Estimated by a model fitted to DFT

F_S-Ga_Mo in molybdenite (MoS2) in P63/mmc was studied in ML-HSE, where its binding energy (positive if they attract) (Fermi level at the valence band's top) equals 1.06 eV.
As_Si-Nb_Si in alpha-quartz SiO2 in P3221 was studied in ML-estimated HSE, where its binding energy (positive if they attract) (between neutral defects) equals 2.48 eV.
Mg on C's site next to interstitial F in C in Fd-3m was studied in estimated HSE (remark: shallow levels aren't counted), where its transition level above valence band (-1/-2) equals 3.91 eV.
Sc_Si-V_Si in β-Si3N4 was studied in estimated HSE (remark: shallow levels aren't counted), where its transition level above valence band (0/-1) equals 1.25 eV.
F_O-Sr_Mg in periclase (MgO) was studied in estimated HSE, where its binding energy (positive if they attract) (F_O(+1) + Sr_Mg(0) + e⁻ → F_O–Sr_Mg(0)) equals 0.44 eV.
Within ML-estimated HSE, Be on Ga's site next to Y on Ga's site in wurtzite GaN in P63mc is found to have a binding energy (positive if they attract) (between neutral defects) of 0.36 eV.
H_i-Li_i in wurtzite ZnO was studied in ML-estimated HSE, where its binding energy (positive if they attract) (H_i(+1) + Li_i(+1) + 2 e⁻ → H_i–Li_i(0)) equals -0.32 eV.
Within ML-estimated HSE, Be_Hf-Ti_Hf in zircon-type HfSiO4 (remark: shallow levels aren't counted) is found to have a transition level above valence band (-3/-4) of 6.95 eV.
B_C-H_Si in 4H-SiC in P63mc was studied in surrogate HSE, where its binding energy (positive if they attract) (B_C(0) + H_Si(0) → B_C–H_Si(0)) equals 2.48 eV.
V_O-N_i in ceria (CeO2) was studied in ML-HSE (remark: shallow levels aren't counted), where its transition level above valence band (+1/0) equals 3.01 eV.
P_O-W_Hf in orthorhombic HfO2 in Pca21 was studied in ML-estimated HSE (remark: shallow levels aren't counted), where its transition level above valence band (-1/-2) equals 4.97 eV.
Na_La-Ni_i in rhombohedral LaAlO3 was studied in ML-estimated HSE (remark: shallow levels aren't counted), where its transition level above valence band (+3/+2) equals 0.28 eV.
Within ML-predicted HSE, Mg_Ca-H_i in cubic CaF2 in Fm-3m is found to have a binding energy (positive if they attract) (Fermi level at the conduction band's bottom) of 0.18 eV.
In_W-Re_W in tungstenite (WS2) in P63/mmc was studied in ML-estimated HSE (remark: shallow levels aren't counted), where its transition level above valence band (0/-1) equals 0.05 eV.
Mg on In's site next to Sb on In's site in zinc-blende InP in F-43m was studied in ML-predicted HSE (remark: shallow levels aren't counted), where its transition level above valence band (+1/0) equals 1.09 eV.
Within ML-predicted HSE, interstitial rhenium (Re_i) diffusion in zinc-blende ZnS (+2 charge state) is found to have a migration barrier of 1.24 eV.
Within ML-HSE, Zr_B-Be_i in h-BN is found to have a binding energy (positive if they attract) (between neutral defects) of 1.65 eV.
Within ML-predicted HSE, S_N-V_O in sinoite (Si2N2O) is found to have a binding energy (positive if they attract) (S_N(+1) + v_O(0) → S_N–v_O(+1)) of 0.34 eV.
Sn migration by the vacancy mechanism in Pt in Fm-3m (fcc, on Pt's site, paired with a vacancy of Pt) was studied in estimated r²SCAN, where its migration barrier equals 1.44 eV.
Within ML-estimated r²SCAN, diffusion of the Mo_Zr-V_Zr complex in tetragonal ZrO2 (-2 charge state) is found to have a migration barrier of 3.38 eV.
Within ML-predicted HSE, C_Hf-La_Hf in monoclinic HfZrO4 in Pc (ordered alloy phase) (remark: shallow levels aren't counted) is found to have a transition level above valence band (-3/-5) of 5.07 eV.
Within estimated HSE, Mg_Zr-Nb_Si in zircon (ZrSiO4) is found to have a binding energy (positive if they attract) (Mg_Zr(0) + Nb_Si(+1) → Mg_Zr–Nb_Si(+1)) of 0.44 eV.
Within ML-predicted r²SCAN, Sr migration by the vacancy mechanism in Ga2O3 in C2/m (β-phase, on Ga's site, paired with a vacancy of Ga, charge -4) is found to have a migration barrier of 2.38 eV.
B on Al's site next to interstitial O in wurtzite AlN in P63mc was studied in ML-predicted HSE (remark: shallow levels aren't counted), where its transition level above valence band (0/-2) equals 3.42 eV.